ML estimates for possibly hypothetical materials

crystal  space group  theory  bulk resistivity × electron mean free path [×10⁻¹⁶ Ω m²]
Sr2Al3Cu9Ge4Pd4  Cm, #8  ML-DFT (r2SCAN)  17.3
Rh3Ni21Mg2YSr9  R3m, #160  ML-DFT (r2SCAN)  28.7
CuAgLa2  Fm-3m, #225  ML-DFT (r2SCAN)  12.5
IrZn8Mg2  P4/mmm, #123  ML-DFT (r2SCAN)  12.5
IrZr3La3N4  P-4, #81  ML-DFT (r2SCAN)  29.2
Sc4TcAu  P4/mcc  ML-DFT (r2SCAN)  24.5
PdNpSi  Pmmn, #59  ML-DFT (r2SCAN)  41.0
CuSc5  C2/m, #12  ML-DFT (r2SCAN)  20.5
Ti2HfNi9  P4/mmm  ML-DFT (r2SCAN)  44.3
BaSi2Ge  Pmm2, #25  ML-DFT (r2SCAN)  23.7
Ag2Mg3Ba  C2/m, #12  ML-DFT (r2SCAN)  19.3
sigma-phase Pt4Ta11  -  ML-DFT (r2SCAN)  21.8
AlB5Si2  R-3m  ML-DFT (r2SCAN)  20.6
Zn6Ni6Sr  Immm, #71  ML-DFT (r2SCAN)  14.0
MgCuSb  F-43m, #216  ML-DFT (r2SCAN)  58.7
BiSn12SbAs5  I-4m2, #119  ML-DFT (r2SCAN)  33.6